Estimates, from a fitted model

For each compound: ML-estimated shear modulus [GPa]; ML-estimated enthalpy of formation ΔH_f [eV/atom]; ML-estimated volume per atom [Å³]
Si0.99Ge0.01C | 191 -0.36 10.35
BeCs3I4NO3 | 6.2 -1.40 33.5
Ba2O4Te | 21.0 -2.43 20.0
Rb2ZnBiS4 | 13.2 -0.94 28.0
Pb0.95Cd0.05 | 9.9 0.00 29.9
Ta2ScCa4N7 | 94 -1.55 13.50
H4C7S2N3 | 5.8 0.20 12.07
Ru0.94Fe0.06 (No. 194) | 181 0.02 13.53
Ta1.27Ti1.73AlC2 | 134 -0.79 12.70
BaMo0.96Ge0.04O4 | 26.3 -2.66 16.58
AlGaMo2 (P63/mmc) | 93 -0.23 15.09
Co1.8V0.2SiO4 | 59 -2.16 10.60
Cu2AlZr | 55 -0.40 14.94
NbN0.9O0.1 | 148 -1.20 11.05
ScLiF4 | 37.1 -3.93 11.19
CoLiBa2Si2 | 20.8 -0.46 25.3